Machine-learning estimates, not calculations

compound & system & functional & result \\
\hline
monoclinic HfO2 & Si–Ni complex (SiHf–NiHf) & ML-HSE06 & binding energy (positive if they attract) (Ni_Hf(-2) + Si_Hf(0) → Ni_Hf–Si_Hf(-2)) 0.62 eV \\
alpha-Al2O3 & Fe–Zr complex (Fe_i–Zr_Al) & ML-predicted HSE06 & binding energy (positive if they attract) (between neutral defects) 1.01 eV \\